Machine-learning estimates for known or invented materials:

MgY2As5 in No. 139 / ML-DFT (r2SCAN) / smallest principal value of unscreened ħω_p 3.14 eV
Ga3RhY3Ge2 in No. 189 / ML-DFT (r2SCAN) / smallest principal value of unscreened ħω_p 2.75 eV
Sn4MnHfCa3Sr3 in No. 150 / ML-DFT (r2SCAN) / smallest principal value of unscreened ħω_p 0.73 eV
Mg3Ba4Ge5 in No. 187 / ML-DFT (r2SCAN) / smallest principal value of unscreened ħω_p 0.31 eV
Sn2ZnScAl2 in No. 187 / ML-DFT (r2SCAN) / smallest principal value of unscreened ħω_p 3.89 eV
DySiPb in No. 186 / ML-DFT (r2SCAN) / smallest principal value of unscreened ħω_p 3.22 eV
AgIr3Y4 in No. 123 / ML-DFT (r2SCAN) / smallest principal value of unscreened ħω_p 4.29 eV
NbHfCS in No. 187 / ML-DFT (r2SCAN) / smallest principal value of unscreened ħω_p 3.35 eV
Al2RhRuSc in No. 119 / ML-DFT (r2SCAN) / smallest principal value of unscreened ħω_p 2.22 eV
La3PdIn3Ge2 in P-62m / ML-DFT (r2SCAN) / smallest principal value of unscreened ħω_p 2.48 eV
Ir2LaHf in No. 119 / ML-DFT (r2SCAN) / smallest principal value of unscreened ħω_p 3.54 eV
YTi6Fe11Si4W in Cmmm / ML-DFT (r2SCAN) / smallest principal value of unscreened ħω_p 1.40 eV
Pd3Zn15TiSc2Zr2 in No. 82 / ML-DFT (r2SCAN) / smallest principal value of unscreened ħω_p 2.32 eV
RuRh7As4 in P3 / ML-DFT (r2SCAN) / smallest principal value of unscreened ħω_p 1.96 eV
ZnFeMg14 in No. 38 / ML-DFT (r2SCAN) / smallest principal value of unscreened ħω_p 4.60 eV
PdZr3 in No. 63 / ML-DFT (r2SCAN) / smallest principal value of unscreened ħω_p 2.26 eV